Estimates, from a fitted model

# ML-estimated band gap [electron-volts]; ML-estimated bulk modulus [GPa]; ML-estimated melting point [K]
Be₂.₉₅Zn₀.₀₅N₂ (beryllium zinc nitride) [Ia3̄] 3.80, 220, 2000
PrSiO₃ 5.30, 130, 2000
InHg4As3Br3 1.69, 27, 670
Sr₃F₃AuS₃ 2.04, 57, 1300
SrH₁.₉₇F₀.₀₃ 3.92, 41, 1300
CsCo₁.₇₅Ni₀.₂₅S₂ (cesium cobalt nickel sulfide) 0.79, 37, 1300
SrAlSn₀.₁₅Ge₀.₈₅H 0.69, 46, 1100
Cu₀.₉₇Sr₀.₀₃O (copper strontium oxide) [Fm3̄m] 1.13, 140, 1400
GaAs₀.₈₈Sb₀.₁₂ 1.09, 71, 1300
Li₀.₉₉Nb₀.₀₁TiSe₂ (lithium niobium titanium selenide) 0.60, 55, 1500
Te₂TlSb₀.₉₅O₀.₀₅ 0.29, 31, 810
Rb₂In₂GeO₆ 3.51, 70, 1500
Tb₂W₂O₇ (terbium tungsten oxide) 0.37, 170, 2100
palladium(II) fluorosulfate [P1̄] 2.51, 14, 490
FeF₁.₆Cl₀.₄ 5.02, 77, 1200
Zn2FeOsO6 1.23, 180, 1500